| formula | space group | case | theory | remark | result |
|---|---|---|---|---|---|
| Sr₆YRhB₆O₁₈ | R-3, No. 148 | F(O), growth conditions giving the lowest defect formation energy | ML-r2SCAN with HSE06 band edges | further charges may be stable | formation energy with Fermi level in mid gap 1.29 eV |
| CdCu₂GeS₄ | Pmn2₁, No. 31 | Ni(Ge), growth conditions giving the lowest defect formation energy | ML-r2SCAN with HSE06 band edges | further charges may be stable | formation energy with Fermi level in mid gap 1.22 eV |
| Bi₂O₅Se | Aem2, No. 39 | N(O), growth conditions giving the lowest defect formation energy | ML-r2SCAN+rVV10 with HSE06 band edges | further charges may be stable | formation energy with Fermi level in mid gap 3.04 eV |
| NiCd₂ZnSe₂O₂ | P-1, No. 2 | Cu(Zn), growth conditions giving the lowest defect formation energy | ML-r2SCAN+rVV10 with HSE06 band edges | further charges may be stable | formation energy with Fermi level in mid gap 0.43 eV |
| silver zinc indium telluride AgZnInTe₃ | Cm, No. 8 | In(Zn), growth conditions giving the lowest defect formation energy | ML-r2SCAN+rVV10 with HSE06 band edges | further charges may be stable | formation energy with Fermi level in mid gap 0.31 eV |
| Ga2TaO5 | Pnnm | F on O's site, in the growth that favours it most | ML-r2SCAN with HSE06 band edges | further charges may be stable | formation energy with Fermi level in mid gap 0.15 eV |
| HgCu₂SiTe₄ | I-42m, No. 121 | Li(Hg), growth conditions giving the lowest defect formation energy | ML-r2SCAN+rVV10 with HSE06 band edges | further charges may be stable | formation energy with Fermi level in mid gap 0.05 eV |
| copper lanthanum oxide CuLaO₂ | P-1, No. 2 | Cr(Cu), growth conditions giving the lowest defect formation energy | ML-r2SCAN with HSE06 band edges | further charges may be stable | formation energy with Fermi level in mid gap 3.40 eV |
| BiPO4 | Pbcn | interstitial P, in the growth that favours it most | ML-r2SCAN with HSE06 band edges | further charges may be stable | formation energy with Fermi level in mid gap 2.60 eV |
| copper tantalum oxide CuTa₂O₆ | R3, No. 146 | Hᵢ | an ML model of the study of a defect (r2SCAN, against HSE06's band edges) | further charges may be stable | defect's formation energy in mid-gap, under the growth that favours it -0.11 eV |
| Al₅As₃S₃ | Pmm2, No. 25 | Be(Al), growth conditions giving the lowest defect formation energy | ML-r2SCAN with HSE06 band edges | further charges may be stable | formation energy with Fermi level in mid gap 0.58 eV |
| RuPAs | P2₁/c, No. 14 | Va(P), growth conditions giving the lowest defect formation energy | ML-r2SCAN with HSE06 band edges | further charges may be stable | formation energy with Fermi level in mid gap 2.55 eV |
| Pd3P2S8 | P-3m1 | O on S's site, in the growth that favours it most | ML-r2SCAN+rVV10 with HSE06 band edges | further charges may be stable | formation energy with Fermi level in mid gap 0.40 eV |
| ordered Hf₀.₂₅Ti₀.₇₅O₂ | I-42m, No. 121 | Al(Hf), growth conditions giving the lowest defect formation energy | ML-r2SCAN with HSE06 band edges | further charges may be stable | formation energy with Fermi level in mid gap 0.94 eV |
| Bi₂O₂Te | I4/mmm, No. 139 | Csᵢ | an ML model of the study of a defect (r2SCAN, against HSE06's band edges) | further charges may be stable | defect's formation energy in mid-gap, under the growth that favours it 4.64 eV |
| magnesium gold sulfide MgAu₂S₂ | I-42d, No. 122 | Sᵢ, growth conditions giving the lowest defect formation energy | ML-r2SCAN+rVV10 with HSE06 band edges | further charges may be stable | formation energy with Fermi level in mid gap 1.37 eV |
| gold scandium sulfide AuScS₂ | Pnma, No. 62 | S(Au), growth conditions giving the lowest defect formation energy | ML-r2SCAN with HSE06 band edges | further charges may be stable | formation energy with Fermi level in mid gap 1.11 eV |
| Ba₆SrZrB₆O₁₈ | R-3, No. 148 | Hᵢ, growth conditions giving the lowest defect formation energy | ML-r2SCAN with HSE06 band edges | further charges may be stable | formation energy with Fermi level in mid gap 1.27 eV |
| LuOCl | Pmmn, No. 59 | Luᵢ, growth conditions giving the lowest defect formation energy | ML-r2SCAN+rVV10 with HSE06 band edges | further charges may be stable | formation energy with Fermi level in mid gap -0.20 eV |
| strontium aluminum sulfide SrAl₂S₄ | Fddd, No. 70 | Si(Al), growth conditions giving the lowest defect formation energy | ML-r2SCAN with HSE06 band edges | further charges may be stable | formation energy with Fermi level in mid gap 0.34 eV |
| Ba₄Ga₅SiNbO₁₂ | I-4, No. 82 | F(O) | an ML model of the study of a defect (r2SCAN, against HSE06's band edges, with one trapped carrier's self-interaction removed) | further charges may be stable | defect's formation energy in mid-gap, under the growth that favours it 1.10 eV |
| YGG (Ga₅Y₃O₁₂) | - | Mn(Ga) | an ML model of the study of a defect (r2SCAN, against HSE06's band edges) | further charges may be stable | defect's formation energy in mid-gap, under the growth that favours it 0.35 eV |
| Cs₆BSb₃ | P2₁/m, No. 11 | Si(Sb), growth conditions giving the lowest defect formation energy | ML-r2SCAN+rVV10 with HSE06 band edges | further charges may be stable | formation energy with Fermi level in mid gap 1.35 eV |
| TeSeO5 | P-1 | Se on O's site, in the growth that favours it most | ML-r2SCAN with HSE06 band edges | further charges may be stable | formation energy with Fermi level in mid gap 3.09 eV |